compound  symmetry  system  functional  remark  result
KZr(HPO4)(PO4)  P2/c  -  ML-r²SCAN  -  shear modulus 26.5 GPa
amorphous zirconium tungsten hafnium oxide (W/(Zr+W+Hf) = 0.32, Hf/(Zr+W+Hf) = 0.23)  -  -  ML-r²SCAN with HSE06's shift  a learned potential made the glass; this method failed a lab check  estimated Tauc gap 4.22 eV
Al0.875Ga0.125As0.75Sb0.25/GaAs0.75Sb0.25 on InAs(001)  -  -  ML-HSE06+SOC  this method failed a lab check  hole barrier from the first layer into the second -0.43 eV
C24H26Br2CoSe4O16  P-1  -  ML-r²SCAN+rVV10  -  electron effective mass 8.1 electron masses
Ni27Ge10As5Rh18  Cmcm  -  ML-r²SCAN  -  bulk modulus 213 GPa
(110) ordered Hf0.5Zr0.5Ru surface  Fm-3m  -  ML-RPBE  -  adsorption energy of C by RPBE 1.39 eV
LaNiAs  Pnma  Ni and As on each other's sites, charge: 0  ML-r²SCAN  -  energy to exchange two nearby atoms 2.44 eV
SrSnO3–LaAl0.25Sc0.75O3 heterointerface grown on SrTiO3(001)  -  -  an ML model of a dielectric-dependent hybrid+SOC  this method failed a lab check  hole barrier from the first layer into the second -0.82 eV